Predictions of a model fitted to DFT for possibly hypothetical materials (not first-principles results).

## I3IrPo6 (space group R-3c, #167)
ML-r2SCAN+rVV10 shifted to the HSE06 gap results
refractive index at 589 nm (across c): 4.77

## (NH4)2NaAlF6 (space group Fm-3m), at 300 K
ML-DFT (r2SCAN) results
four phonon percent of heat carrying phonons scattering: 24.9